hexagonal YPd6Si4 (P-6m2, hexagonal) by ML-r²SCAN -> resistivity–mean free path product (ρλ) 20 ×10⁻¹⁶ Ω m²
tetragonal Mn3Pd4 (I4/mmm, tetragonal) by ML-r²SCAN -> resistivity–mean free path product (ρλ) 19 ×10⁻¹⁶ Ω m²
orthorhombic Hf4V24Ru5W15 (Immm, orthorhombic) by ML-r²SCAN -> resistivity–mean free path product (ρλ) 11 ×10⁻¹⁶ Ω m²
monoclinic Th2Pt2ZnSn3 (Cm, monoclinic) by ML-r²SCAN -> resistivity–mean free path product (ρλ) 47 ×10⁻¹⁶ Ω m²
rhombohedral AsPdAu (R3m, rhombohedral) by ML-r²SCAN -> resistivity–mean free path product (ρλ) 12 ×10⁻¹⁶ Ω m²
ErCuSn (P63/mmc) by ML-r²SCAN -> resistivity–mean free path product (ρλ) 27 ×10⁻¹⁶ Ω m²
Sr3Pt4 (R-3) by ML-r²SCAN -> resistivity–mean free path product (ρλ) 38 ×10⁻¹⁶ Ω m²
tetragonal La4PtZn3 (P4/mmm, tetragonal) by ML-r²SCAN -> resistivity–mean free path product (ρλ) 16 ×10⁻¹⁶ Ω m²
rhombohedral Mg4Rh5In (R-3m, rhombohedral) by ML-r²SCAN -> resistivity–mean free path product (ρλ) 10 ×10⁻¹⁶ Ω m²
orthorhombic BaGa2Si2 (Cmcm, orthorhombic) by ML-r²SCAN -> resistivity–mean free path product (ρλ) 54 ×10⁻¹⁶ Ω m²
orthorhombic Zr12Sc4Te3O (Pnnm, orthorhombic) by ML-r2SCAN+rVV10 -> resistivity–mean free path product (ρλ) 30 ×10⁻¹⁶ Ω m²
Ti2Zr4Ge3C3 (C2/c) by ML-r²SCAN -> resistivity–mean free path product (ρλ) 18 ×10⁻¹⁶ Ω m²